ML-r2SCAN meta-GGA gives ordered Zn₀.₈Cd₀.₂Sb₀.₄As₁.₆ (P2₁/c, No. 14) a r2SCAN-calculated ε_inf of 14.5. ML-r2SCAN meta-GGA gives NiAs2 on c-BN(110) an interfacial energy of 3.85 J m-2.